Estimated by a model fitted to DFT

ML-predicted HSE06 run on silicon, Mg_Si substitution next to a Ni atom at an interstitial site finished: fixed-charge binding energy for Mg_Si(+1) + Ni_i(0) → Mg_Si–Ni_i(+1) = 1.22 eV
estimated HSE06 run on SiGe, ordered as zinc blende (the real alloy is random), extra N atom between lattice sites immediately neighbouring substitutional Mg on the Ge site finished: neutral-state association energy = 1.55 eV
ML-HSE06 run on wurtzite GaN [P63mc], one Cu atom in an interstitial position as a nearest neighbour of substitutional F on the N site finished: fixed-charge binding energy (q = -1) = 1.23 eV
ML-HSE06 run on BN [F-43m], Mg_B-Cl_i complex finished: binding energy of the +1 complex = 1.3 eV